Estimated by a model fitted to DFT

When ZrTe(11-20) (P-6m2) covered by Tb(0001) (P63/mmc) is calculated with ML-r2SCAN+rVV10, the ideal work of separation (W_sep) is 2.16 J/m2.
We ran ML-r2SCAN+rVV10 on ZrO2(110) (Pca21) covered by Fe2B(001) (I4/mcm) (remark: this method failed a lab check: work of separation) and found that its ideal work of separation (W_sep) is 1.96 J/m2.